compound; symmetry; functional; interband imaginary permittivity ε″ at 2 eV
Sm2AlGe3; Pnma; ML-r²SCAN; 21
La3YCu8GeSb3; R3m; ML-r²SCAN; 19